# Properties predicted by machine learning for possibly hypothetical materials

1. Pb2LaPaO6 [P2_1]: ML-r2SCAN+rVV10 hole effective mass 1.34 m0
2. film of tetragonal magnesium fluoride (110) on orthorhombic Ca3GeO(121): ML-r2SCAN+rVV10 with HSE06 band edges valence band offset ΔE_v (positive if lower in Ca3GeO) -7.25 eV